Neural-network predictions for known or invented materials:

ML-HSE06 gives As on Al's site in AlAs [P63mc] (remark: further charges may be stable) a (+/0) defect level above the top of the valence band of 0.96 eV.

an ML model of a dielectric-dependent hybrid+SOC predicts that β-Ga$_{1.25}$Al$_{0.75}$O$_{3}$/β-Al$_{1.25}$In$_{0.5}$Ga$_{0.25}$O$_{3}$, coherently strained to (010)-oriented β-AlGaO$_{3}$ (remark: this method failed a lab check) has a band offset VBM(β-Al$_{0.75}$Ga$_{1.25}$O$_{3}$) − VBM(β-Al$_{1.25}$In$_{0.5}$Ga$_{0.25}$O$_{3}$) of 0.11 eV.

ML-r2SCAN with HSE06 band edges predicts that $\mathrm{Al_{Ge}}$ in chalcopyrite BeGeP$_{2}$ (in the growth regime where the defect forms most readily) (remark: further charges may be stable) has a defect formation energy at mid-gap of 0.17 eV.

ML-r2SCAN with HSE06 band edges predicts that Cl on S's site in In6S7 [P21/m] (remark: further charges may be stable) has a (+/0) defect level above the top of the valence band of 0.72 eV.

ML-r2SCAN predicts that Ti$_{3}$RuAl$_{2}$P [Fd$\bar{3}$m] has an estimated VBM–CBM gap of 0.00 eV.

ML-r2SCAN+rVV10 gives orthorhombic Ag$_{2}$BaSnS$_{4}$(010) on orthorhombic BaAu$_{2}$P$_{4}$(001) (remark: this method failed a lab check) a separation work of 0.70 J m⁻².

ML-r2SCAN gives the amorphous Al$_{2}$O$_{3}$–crystalline Ti$_{3}$AlN$_{4}$ interface (remark: a learned potential made the glass; this method failed a lab check) an EWF of 3.26 eV.

ML-r2SCAN predicts that LaPtGa$_{2}$Si [Imm2] has an estimated VBM–CBM gap of 0.00 eV.

ML-r2SCAN predicts that NaCdGaS₃ [Cm, #8] has a K$_{0}$ of 45.2 GPa.

ML-r2SCAN gives a (110) slab of indium [C2/c] a vacuum work function of 3.95 eV.

ML-r2SCAN gives a (10$\bar{1}$2) slab of BaZn$_{2}$ [P6$_{3}$/mmc] an E$_{surf}$ of 0.51 J m⁻².

ML-r2SCAN+rVV10 with HSE06 band edges gives 1L-PtSe$_{2}$ on a Sb(0001) electrode (remark: this method failed a lab check) an electron barrier height of 0.41 eV.

ML-r2SCAN predicts that a (110) slab of C$_{9}$H$_{13}$ClNO$_{2}$P [P$\bar{1}$] (from the bulk band edges) has an ionisation energy of 6.11 eV.

ML-r2SCAN predicts that SrLaY$_{4}$Cu$_{4}$Ni$_{8}$ [Cm] has an estimated VBM–CBM gap of 0.00 eV.

ML-r2SCAN predicts that Ta2AlC on GaP(110) has an interface energy per unit area of 0.52 J m⁻².

ML-r2SCAN gives a (100) slab of NdCoSi$_{3}$ [C2] an E$_{surf}$ of 1.35 J m⁻².